Approximate values from a learned model for known or invented materials (not simulated directly).

crystal, symmetry, case, functional, E_surf [J m-2]
Rb3Y2ScS6, #12, (201) slab, ML-DFT (r2SCAN), 0.47
VMo3C3, #221, (111) slab, ML-DFT (r2SCAN), 2.35
IrGe, #187, (21-31) slab, ML-r2SCAN+rVV10, 1.97
In2GeSe5, #166, (0001) slab, ML-DFT (r2SCAN), 0.03
Ti3Tc2Cd, #123, (111) slab, ML-DFT (r2SCAN), 2.26
NaLaO2, P42/mnm, (100) surface, ML-DFT (r2SCAN), 0.66
KTlRuO4, #2, (03-1) slab, ML-DFT (r2SCAN), 0.25
Hf4AuP2, #63, (010) slab, ML-DFT (r2SCAN), 1.88
CsKTa2Te2O12, #149, (0001) slab, ML-DFT (r2SCAN), 0.34
GaP, #166, (10-11) slab, ML-DFT (r2SCAN), 0.77
CPt, C2/m, (100) surface, ML-DFT (r2SCAN), 0.80
La3Cd2N4, #71, (001) slab, ML-DFT (r2SCAN), 0.78